Neural-network predictions for real and hypothetical materials (not first-principles results).

ML-r²SCAN run on CoLa2BaSe5 (space group I4/mcm) finished: first-order pressure coefficient of the electronic gap = -40 meV/GPa
ML-r²SCAN run on MgZnBeO3 (space group P-1) finished: first-order pressure coefficient of the electronic gap = 30 meV/GPa